Machine-learning estimates, not calculations

When MoSi₂(101) (I4/mmm) deposited on Ga(111) (Cmce) is calculated with surrogate r²SCAN+rVV10, the interface separation energy is 2.37 J/m².